{"compound": "In0.1875Al0.25Ga0.5625As/InAlP (In fraction 0.625) heterostructure, strained to MgS0.75Te0.25 (001)", "method": "ML-HSE06 + spin-orbit coupling", "remark": "this method failed a lab check", "VBO (In0.1875Al0.25Ga0.5625As relative to In0.625Al0.375P) [eV]": 0.51}